# room-temperature ML-estimated thermal conductivity for the zirconium titanium sulfide Zr0.0101Ti0.9969S2
value = '3.90 W/(m K)'
# room-temperature ML-estimated thermal conductivity for the cesium silver chloride CsAg2Cl3
value = '0.213 W/(m K)'
# room-temperature ML-estimated thermal conductivity for Mg7Sn3O12F2
value = '4.76 W/(m K)'
# room-temperature ML-estimated thermal conductivity for the europium niobium sulfide Eu3NbS7
value = '0.293 W/(m K)'
# room-temperature ML-estimated thermal conductivity for the strontium cobalt phosphide SrCo2P4
value = '14.3 W/(m K)'
# room-temperature ML-estimated thermal conductivity for HMn4O7Sb
value = '9.5 W/(m K)'